Machine-learning estimates, not calculations

Calculations on Pm-3n Nb3Au(110) on Pm-3m YMg(100) with surrogate r2SCAN+rVV10 yield an interfacial work of separation of 3.01 J/m2.
With surrogate r2SCAN+rVV10, we obtain for Cmcm CrB(021) on Pnma Ni3B(001) an interfacial work of separation of 5.85 J/m2.
With surrogate r2SCAN+rVV10, we obtain for Fm-3m LaTe(100) on Fm-3m Cu(111) an interfacial work of separation of 1.62 J/m2.
Calculations on Pmmn RuB2(110) on P42/nmc Zn3P2(100) with surrogate r2SCAN+rVV10 (remark: this method failed a lab check: work of separation) yield an interfacial work of separation of 2.26 J/m2.
With surrogate r2SCAN+rVV10, we obtain for Fm-3m SrS(100) on R-3m KPrO2(10-14) an interfacial work of separation of 0.38 J/m2.
Calculations on P21212 Pd7Se4(010) on Pm-3m FeNi3(100) with surrogate r2SCAN+rVV10 yield an interfacial work of separation of 2.95 J/m2.
Calculations on P4/mmm MnIr(112) on P63/mmc Ti3AlC2(0001) with surrogate r2SCAN+rVV10 yield an interfacial work of separation of 4.57 J/m2.
Calculations on Pm-3m VRh3(100) on P-31c Ti3O(0001) with surrogate r2SCAN+rVV10 yield an interfacial work of separation of 6 J/m2.
Calculations on I4/mmm In(101) on C2/m Nb2Se(001) with surrogate r2SCAN+rVV10 yield an interfacial work of separation of 1.02 J/m2.
Calculations on Pm-3m NdZn(111) on Fm-3m NiSi2(111) with surrogate r2SCAN+rVV10 yield an interfacial work of separation of 2.65 J/m2.
With surrogate r2SCAN+rVV10, we obtain for C2/m TiO(001) on P-6m2 LiPd(0001) an interfacial work of separation of 2.61 J/m2.
Calculations on P63/mmc Ru(10-11) on Pnma SnSe(100) with surrogate r2SCAN+rVV10 (remark: this method failed a lab check: work of separation) yield an interfacial work of separation of 1.97 J/m2.